Estimated by a model fitted to DFT

Task: estimate the ML-predicted r2SCAN+rVV10 result for Pm-3m PrHg(100) on Cmce BaB2Se6(001) (remark: this method failed a lab check: work of separation).
Answer: ideal work of separation 2.71 J/m²

Task: estimate the ML-predicted r2SCAN+rVV10 result for tetragonal Sr2Nb5O9(001) on an orthorhombic CoGe2(110) substrate.
Answer: ideal work of separation 1.81 J/m²

Task: estimate the ML-predicted r2SCAN+rVV10 result for hexagonal YSi2(10-11) on a tetragonal Hf2Si(101) substrate.
Answer: ideal work of separation 3.01 J/m²

Task: estimate the ML-predicted r2SCAN+rVV10 result for monoclinic MoO2(100) on a hexagonal Be(10-10) substrate.
Answer: ideal work of separation 2.23 J/m²

Q: What does ML-predicted r2SCAN+rVV10 give for tetragonal Sn(101) on a cubic ScSb(100) substrate?
A: The ideal work of separation is 0.84 J/m².

Q: What does ML-predicted r2SCAN+rVV10 give for cubic YB6(110) on a W5Si3-type V5Si3(110) substrate?
A: The ideal work of separation is 4.26 J/m².

Q: What does ML-predicted r2SCAN+rVV10 give for the Rh(001)/MgTiO3(10−14) (ilmenite structure) interface (remark: this method failed a lab check: a work of adhesion's change between two substrates)?
A: The ideal work of separation is 1.34 J/m².

Q: What does ML-predicted r2SCAN+rVV10 give for tetragonal WSi2(110) on a cubic C(111) substrate (remark: this method failed a lab check: work of separation)?
A: The ideal work of separation is 5.57 J/m².

Q: What does ML-predicted r2SCAN+rVV10 give for fcc Cu(100) on a pyrochlore Bi2Ir2O7(110) substrate?
A: The ideal work of separation is 2.27 J/m².

Task: estimate the ML-predicted r2SCAN+rVV10 result for R-3m NaYS2(0001) on P4/nmm BaHI(001).
Answer: ideal work of separation 0.19 J/m²

Task: estimate the ML-predicted r2SCAN+rVV10 result for γ-Ni(111) on a CuAu-type NbIr(110) substrate.
Answer: ideal work of separation 4.95 J/m²

Q: What does ML-predicted r2SCAN+rVV10 give for the Li(110)/Ta-terminated TaN(10−12) (tungsten carbide structure) interface (remark: this method has passed no lab check, and failed one on pairs that react)?
A: The ideal work of separation is 2.22 J/m².